{"compound": "CsBiMoSe5", "space_group": "Pmna, #53", "system": "evaluated at temperature T = 300 K", "method": "ML-r²SCAN+rVV10", "isotopically pure lattice thermal conductivity [W/(m K)]": 0.5}
{"compound": "AlSb0.8125As0.1875/AlSb0.5625As0.4375 interface, pseudomorphic on GaSb(001)", "method": "ML-HSE06 with spin–orbit coupling", "remark": "this method failed a lab check", "ΔEv (AlAs0.1875Sb0.8125 relative to AlAs0.4375Sb0.5625) [eV]": 0.1}
{"compound": "Te-doped hcp-Co at 500 K", "method": "ML-r²SCAN", "intergranular segregation free energy [eV]": -0.8}
{"compound": "Zn0.625Cd0.375S0.375Te0.625/In0.5625Ga0.4375As0.8125Sb0.1875 interface, pseudomorphic on InP(001)", "method": "ML-HSE06 with spin–orbit coupling", "remark": "this method failed a lab check", "ΔEc (In0.5625Ga0.4375As0.8125Sb0.1875 relative to Zn0.625Cd0.375S0.375Te0.625) [eV]": -0.6}
{"compound": "cubic GaN(110) covered by InSb(110)", "method": "ML-r²SCAN+rVV10", "remark": "this method failed a lab check", "work of separation [J/m2]": 1.0}
{"compound": "(112) Lu2WAl surface", "space_group": "P4/mmm, #123", "method": "ML-r²SCAN", "surface energy σ [J/m2]": 1.5}
{"compound": "(001) Fe5Sb2S surface", "space_group": "I4/mcm, #140", "method": "ML-r²SCAN", "work function Φ [eV]": 4.4}
{"compound": "TiNiMoC2", "space_group": "C2/c, #15", "method": "ML-r²SCAN", "room-temperature resistivity [micro-ohm cm]": 47}
{"compound": "TiAl(101)–Si3N4(10−10) (β-silicon nitride structure) interface", "method": "ML-r²SCAN+rVV10 with HSE06 band edges", "ΦBn [eV]": 3.1}
{"compound": "(112) CaPd2Ge2 surface", "space_group": "I4/mmm, #139", "method": "ML-r²SCAN", "r2SCAN-calculated adsorption energy E_ads for CO [eV]": -0.9}
{"compound": "SrZr4(PO4)6", "space_group": "R-3", "system": "Na on Sr's site", "method": "ML-HSE06", "remark": "further charges may be stable", "acceptor ionization energy (0/1-) [eV]": 0.6}
{"compound": "VAsSe4 in bilayer form", "method": "ML-r²SCAN+rVV10", "remark": "this method failed a lab check", "work of separation [J/m2]": 0.31}
{"compound": "HfVN", "space_group": "I-4m2", "system": "(001) surface", "method": "ML-r²SCAN", "surface energy σ [J/m2]": 1.9}
{"compound": "YSc2RhGa3Sb2", "space_group": "Amm2, #38", "method": "ML-r²SCAN", "ΔHf [eV/atom]": -0.8}
{"compound": "ZnSe(110) on rhombohedral LaAlO3(11-20)", "method": "ML-r²SCAN+rVV10 with HSE06 band edges", "ΔEv (ZnSe relative to LaAlO3) [eV]": 2.6}
{"compound": "TmRe7Ni24", "space_group": "P-1, #2", "method": "ML-r²SCAN, quasi-harmonic to first order", "direction-averaged linear expansion coefficient αL(300 K) computed with the r2SCAN functional [ppm/K]": 9}